Estimates from a network trained on simulations.

formula  functional  remark  result
β-In$_{0.5}$Al$_{1.5}$O$_{3}$/β-In$_{0.25}$Al$_{0.75}$GaO$_{3}$ interface, (001) orientation, at the in-plane lattice constant of β-Al$_{0.5}$Ga$_{1.5}$O$_{3}$  an ML model of a dielectric-dependent hybrid + SOC  this method failed a lab check  E$_{v}$(β-Al$_{1.5}$In$_{0.5}$O$_{3}$) - E$_{v}$(β-Al$_{0.75}$In$_{0.25}$GaO$_{3}$) -0.20 eV
SrSn$_{0.5}$Hf$_{0.5}$O$_{3}$/SrSnO$_{3}$ interface, (001) orientation, at the in-plane lattice constant of BaSn$_{0.5}$Ge$_{0.5}$O$_{3}$  an ML model of a dielectric-dependent hybrid + SOC  this method failed a lab check  E$_{v}$(SrHf$_{0.5}$Sn$_{0.5}$O$_{3}$) - E$_{v}$(SrSnO$_{3}$) 0.05 eV
AgTaO$_{3}$/SrSn$_{0.25}$Hf$_{0.75}$O$_{3}$ interface, (001) orientation, at the in-plane lattice constant of PbZr$_{0.25}$Ti$_{0.75}$O$_{3}$  an ML model of a dielectric-dependent hybrid + SOC  this method failed a lab check  E$_{v}$(AgTaO$_{3}$) - E$_{v}$(SrHf$_{0.75}$Sn$_{0.25}$O$_{3}$) 1.12 eV
AgNbO$_{3}$/Bi$_{0.5}$Y$_{0.5}$ScO$_{3}$ interface, (001) orientation, at the in-plane lattice constant of LSAT  an ML model of a dielectric-dependent hybrid + SOC  this method failed a lab check  E$_{v}$(AgNbO$_{3}$) - E$_{v}$(Y$_{0.5}$Bi$_{0.5}$ScO$_{3}$) -0.10 eV
PbSn$_{0.25}$Hf$_{0.75}$O$_{3}$/SrZrO$_{3}$ interface, (001) orientation, at the in-plane lattice constant of NdScO$_{3}$  an ML model of a dielectric-dependent hybrid + SOC  this method failed a lab check  E$_{v}$(PbHf$_{0.75}$Sn$_{0.25}$O$_{3}$) - E$_{v}$(SrZrO$_{3}$) 1.16 eV
YAl0.5Sc0.5O3/KNb0.5Sb0.5O3 on SrTiO3(001)  an ML model of a dielectric-dependent hybrid + SOC  this method failed a lab check  E$_{v}$(YAl$_{0.5}$Sc$_{0.5}$O$_{3}$) - E$_{v}$(KNb$_{0.5}$Sb$_{0.5}$O$_{3}$) 0.26 eV
β-Ga$_{1.5}$Lu$_{0.5}$O$_{3}$/β-AlGaO$_{3}$ interface, ($\bar{2}$01) orientation, at the in-plane lattice constant of β-Al$_{0.25}$In$_{0.25}$Ga$_{1.5}$O$_{3}$  an ML model of a dielectric-dependent hybrid + SOC  this method failed a lab check  E$_{v}$(β-Lu$_{0.5}$Ga$_{1.5}$O$_{3}$) - E$_{v}$(β-AlGaO$_{3}$) 0.30 eV
BaSnO$_{3}$/NaNbO$_{3}$ interface, (001) orientation, at the in-plane lattice constant of BaSnO$_{3}$  an ML model of a dielectric-dependent hybrid + SOC  this method failed a lab check  E$_{v}$(BaSnO$_{3}$) - E$_{v}$(NaNbO$_{3}$) -0.64 eV
KSb$_{0.5}$Ta$_{0.5}$O$_{3}$/Pb$_{0.5}$Sr$_{0.5}$ZrO$_{3}$ interface, (001) orientation, at the in-plane lattice constant of Ba$_{0.5}$Pb$_{0.5}$HfO$_{3}$  an ML model of a dielectric-dependent hybrid + SOC  this method failed a lab check  E$_{v}$(KTa$_{0.5}$Sb$_{0.5}$O$_{3}$) - E$_{v}$(Sr$_{0.5}$Pb$_{0.5}$ZrO$_{3}$) -1.03 eV
SrSn$_{0.25}$Zr$_{0.75}$O$_{3}$/Ca$_{0.5}$Sr$_{0.5}$ZrO$_{3}$ interface, (001) orientation, at the in-plane lattice constant of KTaO$_{3}$  an ML model of a dielectric-dependent hybrid + SOC  this method failed a lab check  E$_{v}$(SrZr$_{0.75}$Sn$_{0.25}$O$_{3}$) - E$_{v}$(Sr$_{0.5}$Ca$_{0.5}$ZrO$_{3}$) -0.08 eV
SrSnO$_{3}$/AgTaO$_{3}$ interface, (001) orientation, at the in-plane lattice constant of K$_{0.5}$Ag$_{0.5}$TaO$_{3}$  an ML model of a dielectric-dependent hybrid + SOC  this method failed a lab check  E$_{v}$(SrSnO$_{3}$) - E$_{v}$(AgTaO$_{3}$) -1.19 eV
β-Al$_{1.25}$In$_{0.25}$Ga$_{0.5}$O$_{3}$/β-Ga$_{1.75}$Al$_{0.25}$O$_{3}$ interface, ($\bar{2}$01) orientation, at the in-plane lattice constant of β-Al$_{0.5}$In$_{0.25}$Ga$_{1.25}$O$_{3}$  an ML model of a dielectric-dependent hybrid + SOC  this method failed a lab check  E$_{v}$(β-Al$_{1.25}$In$_{0.25}$Ga$_{0.5}$O$_{3}$) - E$_{v}$(β-Al$_{0.25}$Ga$_{1.75}$O$_{3}$) -0.12 eV
NaSbO$_{3}$/CaSnO$_{3}$ interface, (001) orientation, at the in-plane lattice constant of Ba$_{0.5}$Ca$_{0.5}$TiO$_{3}$  an ML model of a dielectric-dependent hybrid + SOC  this method failed a lab check  E$_{v}$(NaSbO$_{3}$) - E$_{v}$(CaSnO$_{3}$) -0.03 eV
β-Al1.5In0.5O3/β-In0.25Ga1.75O3 on β-Al0.75In0.5Ga0.75O3(010)  an ML model of a dielectric-dependent hybrid + SOC  this method failed a lab check  E$_{v}$(β-Al$_{1.5}$In$_{0.5}$O$_{3}$) - E$_{v}$(β-In$_{0.25}$Ga$_{1.75}$O$_{3}$) -0.22 eV
Pb$_{0.5}$Ba$_{0.5}$TiO$_{3}$/Y$_{0.5}$Bi$_{0.5}$Sc$_{0.75}$Lu$_{0.25}$O$_{3}$ interface, (001) orientation, at the in-plane lattice constant of Ca$_{0.5}$Pb$_{0.5}$HfO$_{3}$  an ML model of a dielectric-dependent hybrid + SOC  this method failed a lab check  E$_{v}$(Ba$_{0.5}$Pb$_{0.5}$TiO$_{3}$) - E$_{v}$(Y$_{0.5}$Bi$_{0.5}$Sc$_{0.75}$Lu$_{0.25}$O$_{3}$) -0.20 eV
β-Ga$_{1.5}$In$_{0.5}$O$_{3}$/β-Ga$_{1.75}$In$_{0.25}$O$_{3}$ interface, (001) orientation, at the in-plane lattice constant of β-Ga$_{2}$O$_{3}$  an ML model of a dielectric-dependent hybrid + SOC  this method failed a lab check  E$_{v}$(β-In$_{0.5}$Ga$_{1.5}$O$_{3}$) - E$_{v}$(β-In$_{0.25}$Ga$_{1.75}$O$_{3}$) 0.11 eV
La$_{0.5}$Bi$_{0.5}$Ga$_{0.5}$In$_{0.5}$O$_{3}$/Y$_{0.5}$La$_{0.5}$AlO$_{3}$ interface, (001) orientation, at the in-plane lattice constant of GdScO$_{3}$  an ML model of a dielectric-dependent hybrid + SOC  this method failed a lab check  E$_{v}$(La$_{0.5}$Bi$_{0.5}$Ga$_{0.5}$In$_{0.5}$O$_{3}$) - E$_{v}$(La$_{0.5}$Y$_{0.5}$AlO$_{3}$) 0.76 eV
CaHfO$_{3}$/Sr$_{0.5}$Ba$_{0.5}$ZrO$_{3}$ interface, (001) orientation, at the in-plane lattice constant of LaScO$_{3}$  an ML model of a dielectric-dependent hybrid + SOC  this method failed a lab check  E$_{v}$(CaHfO$_{3}$) - E$_{v}$(Ba$_{0.5}$Sr$_{0.5}$ZrO$_{3}$) 0.07 eV
β-Al$_{0.5}$In$_{0.25}$Ga$_{1.25}$O$_{3}$/β-Al$_{1.5}$In$_{0.25}$Ga$_{0.25}$O$_{3}$ interface, ($\bar{2}$01) orientation, at the in-plane lattice constant of β-Al$_{1.5}$In$_{0.5}$O$_{3}$  an ML model of a dielectric-dependent hybrid + SOC  this method failed a lab check  E$_{v}$(β-Al$_{0.5}$In$_{0.25}$Ga$_{1.25}$O$_{3}$) - E$_{v}$(β-Al$_{1.5}$In$_{0.25}$Ga$_{0.25}$O$_{3}$) 0.36 eV
KNbO3/Sr0.5Ca0.5HfO3 on SrTiO3(001)  an ML model of a dielectric-dependent hybrid + SOC  this method failed a lab check  E$_{v}$(KNbO$_{3}$) - E$_{v}$(Sr$_{0.5}$Ca$_{0.5}$HfO$_{3}$) 0.27 eV
β-Al$_{0.25}$In$_{0.25}$Ga$_{1.5}$O$_{3}$/β-Ga$_{0.5}$Al$_{1.5}$O$_{3}$ interface, (001) orientation, at the in-plane lattice constant of β-Ga$_{2}$O$_{3}$  an ML model of a dielectric-dependent hybrid + SOC  this method failed a lab check  E$_{v}$(β-Al$_{0.25}$In$_{0.25}$Ga$_{1.5}$O$_{3}$) - E$_{v}$(β-Al$_{1.5}$Ga$_{0.5}$O$_{3}$) 0.29 eV
CaHfO$_{3}$/Ca$_{0.5}$Pb$_{0.5}$Zr$_{0.5}$Hf$_{0.5}$O$_{3}$ interface, (001) orientation, at the in-plane lattice constant of SrSn$_{0.75}$Ti$_{0.25}$O$_{3}$  an ML model of a dielectric-dependent hybrid + SOC  this method failed a lab check  E$_{v}$(CaHfO$_{3}$) - E$_{v}$(Ca$_{0.5}$Pb$_{0.5}$Zr$_{0.5}$Hf$_{0.5}$O$_{3}$) -1.43 eV
Bi$_{0.5}$La$_{0.5}$GaO$_{3}$/Sr$_{0.5}$Pb$_{0.5}$Sn$_{0.75}$Ge$_{0.25}$O$_{3}$ interface, (001) orientation, at the in-plane lattice constant of SrTi$_{0.5}$Ge$_{0.5}$O$_{3}$  an ML model of a dielectric-dependent hybrid + SOC  this method failed a lab check  E$_{v}$(La$_{0.5}$Bi$_{0.5}$GaO$_{3}$) - E$_{v}$(Sr$_{0.5}$Pb$_{0.5}$Sn$_{0.75}$Ge$_{0.25}$O$_{3}$) 0.16 eV
β-In$_{0.5}$Al$_{0.5}$GaO$_{3}$/β-Ga$_{1.25}$Al$_{0.75}$O$_{3}$ interface, (001) orientation, at the in-plane lattice constant of β-AlGaO$_{3}$  an ML model of a dielectric-dependent hybrid + SOC  this method failed a lab check  E$_{v}$(β-Al$_{0.5}$In$_{0.5}$GaO$_{3}$) - E$_{v}$(β-Al$_{0.75}$Ga$_{1.25}$O$_{3}$) 0.39 eV
LaScO$_{3}$/Ca$_{0.5}$Ba$_{0.5}$HfO$_{3}$ interface, (001) orientation, at the in-plane lattice constant of SrTiO$_{3}$  an ML model of a dielectric-dependent hybrid + SOC  this method failed a lab check  E$_{v}$(LaScO$_{3}$) - E$_{v}$(Ba$_{0.5}$Ca$_{0.5}$HfO$_{3}$) 0.55 eV
CaHfO$_{3}$/AgTaO$_{3}$ interface, (001) orientation, at the in-plane lattice constant of BaSnO$_{3}$  an ML model of a dielectric-dependent hybrid + SOC  this method failed a lab check  E$_{v}$(CaHfO$_{3}$) - E$_{v}$(AgTaO$_{3}$) -0.90 eV
BaTi$_{0.75}$Hf$_{0.25}$O$_{3}$/LaSc$_{0.75}$Ga$_{0.25}$O$_{3}$ interface, (001) orientation, at the in-plane lattice constant of Ba$_{0.5}$Pb$_{0.5}$Zr$_{0.5}$Sn$_{0.5}$O$_{3}$  an ML model of a dielectric-dependent hybrid + SOC  this method failed a lab check  E$_{v}$(BaHf$_{0.25}$Ti$_{0.75}$O$_{3}$) - E$_{v}$(LaGa$_{0.25}$Sc$_{0.75}$O$_{3}$) 0.18 eV
AgTaO$_{3}$/BiSc$_{0.5}$Al$_{0.5}$O$_{3}$ interface, (001) orientation, at the in-plane lattice constant of Ba$_{0.5}$Ca$_{0.5}$SnO$_{3}$  an ML model of a dielectric-dependent hybrid + SOC  this method failed a lab check  E$_{v}$(AgTaO$_{3}$) - E$_{v}$(BiAl$_{0.5}$Sc$_{0.5}$O$_{3}$) -0.02 eV
NaNbO$_{3}$/NaTaO$_{3}$ interface, (001) orientation, at the in-plane lattice constant of SrSn$_{0.5}$Ti$_{0.5}$O$_{3}$  an ML model of a dielectric-dependent hybrid + SOC  this method failed a lab check  E$_{v}$(NaNbO$_{3}$) - E$_{v}$(NaTaO$_{3}$) 0.22 eV
AgTaO3/CaTiO3 on NaNbO3(001)  an ML model of a dielectric-dependent hybrid + SOC  this method failed a lab check  E$_{v}$(AgTaO$_{3}$) - E$_{v}$(CaTiO$_{3}$) 0.68 eV
PbTiO3/K0.5Na0.5TaO3 on Ba0.5Pb0.5TiO3(001)  an ML model of a dielectric-dependent hybrid + SOC  this method failed a lab check  E$_{v}$(PbTiO$_{3}$) - E$_{v}$(K$_{0.5}$Na$_{0.5}$TaO$_{3}$) 1.21 eV
Ba0.5Pb0.5Ti0.75Ge0.25O3/CaSnO3 on LaAl0.75Ga0.25O3(001)  an ML model of a dielectric-dependent hybrid + SOC  this method failed a lab check  E$_{v}$(Ba$_{0.5}$Pb$_{0.5}$Ti$_{0.75}$Ge$_{0.25}$O$_{3}$) - E$_{v}$(CaSnO$_{3}$) 1.85 eV